At the ML-r2SCAN+rVV10 level, the V(110)–WO3(−101) interface (remark: this method failed a lab check) shows an ideal work of separation of 2.92 J m-2.
At the ML-r2SCAN+rVV10 level, the CuAu(101)–MgCO3(10−14) interface (remark: this method failed a lab check) shows an ideal work of separation of 0.48 J m-2.
According to ML-r2SCAN+rVV10, the Pb(111)–YAlO3(100) interface (remark: this method failed a lab check) has an ideal work of separation of 0.59 J m-2.
According to ML-r2SCAN+rVV10, the La(001)–Li2O(111) interface (remark: this method failed a lab check) has an ideal work of separation of 0.58 J m-2.
According to ML-r2SCAN+rVV10, the In(101)–LiAlO2(100) interface (remark: this method failed a lab check) has an ideal work of separation of 0.36 J m-2.
At the ML-r2SCAN+rVV10 level, RuAl(110) on YPO4(100) (zircon structure) (remark: this method failed a lab check) shows an ideal work of separation of 0.84 J m-2.
According to ML-r2SCAN+rVV10, the Al3Sc(111)–C54-type TiSi2(001) interface (remark: this method failed a lab check) has an ideal work of separation of 2.66 J m-2.
At the ML-r2SCAN+rVV10 level, the K(110)–ZnF2(110) interface (remark: this method failed a lab check) shows an ideal work of separation of 0.97 J m-2.
According to ML-r2SCAN+rVV10, the Rh(111)–Nb2C(01−12) interface (remark: this method failed a lab check) has an ideal work of separation of 4.51 J m-2.
At the ML-r2SCAN+rVV10 level, the CuPd(110)–ScN(001) interface (remark: this method failed a lab check) shows an ideal work of separation of 1.93 J m-2.
According to ML-r2SCAN+rVV10, the Nb(110)–C54-type TiSi2(001) interface (remark: this method failed a lab check) has an ideal work of separation of 4.31 J m-2.
According to ML-r2SCAN+rVV10, the In(101)–SnO2(110) interface (remark: this method failed a lab check) has an ideal work of separation of 1.33 J m-2.
According to ML-r2SCAN+rVV10, the Sn(100)–β-silicon nitride-type Si3N4(0001) interface (remark: this method failed a lab check) has an ideal work of separation of 0.84 J m-2.
At the ML-r2SCAN+rVV10 level, the Ba(110)–BeAl2O4(100) interface (remark: this method failed a lab check) shows an ideal work of separation of 1.69 J m-2.
At the ML-r2SCAN+rVV10 level, Ir(111) on Ti-ended Ti3AlC2(0001) (312 MAX structure) (remark: this method failed a lab check) shows an ideal work of separation of 6.26 J m-2.
According to ML-r2SCAN+rVV10, the Pd(001)–TiC(110) interface (remark: this method failed a lab check) has an ideal work of separation of 4.54 J m-2.